# Predictions of a model fitted to DFT for materials that may not exist (not simulated directly)

1. cubic Ba2Sr2Pd3 in I2_13: ML-r2SCAN optical absorption per unit volume of a small spherical particle in water between 700 and 1350 nm 8.4 μm²/μm³
2. Ba2Zn6S in P-3m1: ML-r2SCAN optical absorption per unit volume of a small spherical particle in water between 700 and 1350 nm 5.5 μm²/μm³
3. orthorhombic NiPdPtIn in Pmmm: ML-r2SCAN optical absorption per unit volume of a small spherical particle in water between 700 and 1350 nm 4.0 μm²/μm³
4. orthorhombic Ca2Pd2Pt in Immm: ML-r2SCAN optical absorption per unit volume of a small spherical particle in water between 700 and 1350 nm 7.1 μm²/μm³
5. orthorhombic CaIr4Ga6 in Pmmm: ML-r2SCAN optical absorption per unit volume of a small spherical particle in water between 700 and 1350 nm 5.7 μm²/μm³
6. tetragonal Y2Rh3PdSn4 in P-4m2: ML-r2SCAN optical absorption per unit volume of a small spherical particle in water between 700 and 1350 nm 6.9 μm²/μm³
7. cubic W3SnN in Pm-3m: ML-r2SCAN optical absorption per unit volume of a small spherical particle in water between 700 and 1350 nm 3.9 μm²/μm³
8. rhombohedral Ca2Rh3As in R-3m: ML-r2SCAN optical absorption per unit volume of a small spherical particle in water between 700 and 1350 nm 4.4 μm²/μm³